Estimates, from a fitted model

Each compound, then its ML-estimated melting point [K]
ordered MgBr2.5Cl0.5 | 680
Br4SeO | 310
CuLi2F4 | 964
Zr0.21Er0.79 | 1613
KSeON | 532
FeI3 | 619
Tm2Dy2CeIO7 | 2206
GaBeSb | 890
LiGa0.76In0.24Te2 | 939
Fe2Rb | 855
YOs | 2165
CoHg2 | 826
Cr9Cu11 | 1350
Ti2O5 | 1702
CsHoI4 | 1013
Mg0.9Zn0.1SiAs2 | 1282
Na2CdGeS4 | 1098
Rh3ErI3Br9 | 702
PtCrAl | 1747
Ba0.98Sr0.02IrF6 | 928
Y5I8 | 1214
ordered ZnTe0.75Se0.25 | 1548
TcF3 | 800
Ni4CuLu | 1609